# Neural-network predictions for possibly hypothetical materials

We ran ML-r2SCAN on a (001) slab of Sc6FeCo (I4/mmm, #139) and found that its ΔE_OOH* (r2SCAN) is 1.47 eV.
When a (100) slab of NiBi (Fm-3m, #225) is calculated with an ML model of the study of adsorption in HSE06+D4 (starting from r²SCAN's structures), the HSE06+D4 adsorption energy of hydrogen is -0.10 eV.
When a (10-11) slab of TiB2 (P6/mmm, #191) is calculated with ML-RPBE, the oxygen adsorption energy calculated with the RPBE functional is -1.79 eV.
When the (301) surface of Rh5Cu4 (I4/mmm) is calculated with an ML model of the study of adsorption in HSE06+D4 (starting from r²SCAN+rVV10's structures), the HSE06+D4 adsorption energy of sulfur is -2.30 eV.